A fitted model's guesses for known or invented materials

With ML-r2SCAN meta-GGA, we obtain for trigonal K<sub>4</sub>Ag<sub>3</sub>Tl<sub>2</sub>Ga<sub>3</sub>F<sub>18</sub> (space group P-3m1, trigonal) an electronic permittivity by r2SCAN of 2.55.
With ML-r2SCAN meta-GGA, we obtain for monoclinic Rb<sub>3</sub>Lu<sub>2</sub>(AsO<sub>4</sub>)<sub>3</sub> (space group C2, monoclinic) an electronic permittivity by r2SCAN of 2.90.
With ML-r2SCAN meta-GGA, we obtain for orthorhombic Li<sub>2</sub>In<sub>2</sub>W<sub>3</sub>TeO<sub>16</sub> (space group Cmm2, orthorhombic) an electronic permittivity by r2SCAN of 4.54.
Calculations on monoclinic Na<sub>4</sub>Al<sub>3</sub>V<sub>16</sub>CrO<sub>48</sub> (space group C2/c, monoclinic) with ML-HSE06 hybrid DFT yield an electronic permittivity of 3.64.
With ML-B3LYP, we obtain for tetragonal CuAu<sub>2</sub>O<sub>4</sub> (space group I4<sub>1</sub>/a, tetragonal) an electronic permittivity of 6.96.
With ML-HSE06 hybrid DFT, we obtain for rhombohedral InY<sub>2</sub>TeS<sub>3</sub> (space group R-3m, rhombohedral) an electronic permittivity of 6.17.
With ML-HSE06 hybrid DFT, we obtain for monoclinic LiSc<sub>2</sub>SnN<sub>3</sub> (space group P2<sub>1</sub>/c, monoclinic) an electronic permittivity of 7.39.
With ML-r2SCAN meta-GGA, we obtain for tetragonal LiBiCu<sub>2</sub>O<sub>4</sub> (space group P4/nmm, tetragonal) an electronic permittivity of 6.31.